| Compound | Space group | Case | Theory | Swap energy ΔE_swap for two nearby atoms [eV] |
|---|---|---|---|---|
| CoPt5As | P4/mmm | Pt and As on each other's sites, charge: 0 | ML-DFT (r2SCAN) | 1.85 |
| GaCu3 | P6_3/mmc | (Cu_Ga + Ga_Cu) defect complex, charge: 0 | ML-DFT (r2SCAN) | 0.50 |
| InTl3Mn4O14 | C2/c | (Mn_In + In_Mn) defect complex, charge: 0 | ML-r2SCAN+U | 1.03 |
| AgCu4Ti | F-43m | (Ag_Cu + Cu_Ag) defect complex, charge: 0 | ML-DFT (r2SCAN) | 0.66 |